Surrogate-model predictions for possibly hypothetical materials

| Compound | Functional | Remark | φ_Bp [eV] |
|---|---|---|---|
| Ti3Rh5 on GaN(10-10) | ML-r2SCAN with HSE06 band edges | this method failed a lab check | 2.3 |
| SrGe contact to 6H-SiC (000-1) | ML-r2SCAN with HSE06 band edges | this method failed a lab check | 0.6 |
| Ti2AlC contact to Si (111) | ML-r2SCAN with HSE06 band edges | this method failed a lab check | 0.8 |
| NiAs on AlN(000-1) | ML-r2SCAN with HSE06 band edges | this method failed a lab check | 2.6 |
| V3B2 contact to CdSe (0001) | ML-r2SCAN with HSE06 band edges | this method failed a lab check | 1.9 |
| Pt2Te3 contact to diamond (110) | ML-r2SCAN with HSE06 band edges | this method failed a lab check | 1.4 |
| Hf2Si contact to In2AsP (001) | ML-r2SCAN with HSE06 band edges | this method failed a lab check | 0.8 |
| VB contact to Ga2AsSb (110) | ML-r2SCAN with HSE06 band edges | this method failed a lab check | 0.3 |
| ScRu contact to β-Ga2O3 (100) | ML-r2SCAN with HSE06 band edges | this method failed a lab check | 4.1 |
| ZrOs contact to Si (111), with Hf segregated at the interface | ML-r2SCAN with HSE06 band edges | this method failed a lab check | 0.8 |
| TaC contact to H-terminated diamond (111) | ML-r2SCAN with HSE06 band edges | this method failed a lab check | 0.6 |
| Ni3Sn4 contact to Si (111), with Sr segregated at the interface | ML-r2SCAN with HSE06 band edges | this method failed a lab check | 0.6 |